## SrGe on GaAs(100)
ML-r2SCAN with HSE06 band edges results
remark: this method failed a lab check
n-type barrier height: 0.41 eV

## LaH2 on ZnO(000-1)
ML-r2SCAN with HSE06 band edges results
remark: this method failed a lab check
n-type barrier height: 0.03 eV

## VNi3 on AlGaN2(0001)
ML-r2SCAN with HSE06 band edges results
remark: this method failed a lab check
n-type barrier height: 1.64 eV

## LaZn on InAlAs2(110)
ML-r2SCAN with HSE06 band edges results
remark: this method failed a lab check
n-type barrier height: 0.32 eV

## HfNi2Ga on CdS(0001)
ML-r2SCAN with HSE06 band edges results
remark: this method failed a lab check
n-type barrier height: -0.30 eV

## TaRu on Ga2AsSb(110)
ML-r2SCAN with HSE06 band edges results
remark: this method failed a lab check
n-type barrier height: 0.11 eV

## TiNi3 on Si(110), with segregated Sr
ML-r2SCAN with HSE06 band edges results
remark: this method failed a lab check
n-type barrier height: 0.40 eV

## Er3Si5 on AlGaN2(0001)
ML-r2SCAN with HSE06 band edges results
remark: this method failed a lab check; 4f levels left out
n-type barrier height: 1.46 eV

## Ti3AlC2 on Si(110)
ML-r2SCAN with HSE06 band edges results
remark: this method failed a lab check
n-type barrier height: 0.35 eV

## Mo3P on GaSb(110)
ML-r2SCAN with HSE06 band edges results
remark: this method failed a lab check
n-type barrier height: 0.37 eV

## Mo on 3C-SiC(001)
ML-r2SCAN with HSE06 band edges results
remark: this method failed a lab check
n-type barrier height: 0.51 eV

## Zr2Si on InGaAs2(001)
ML-r2SCAN with HSE06 band edges results
remark: this method failed a lab check
n-type barrier height: -0.10 eV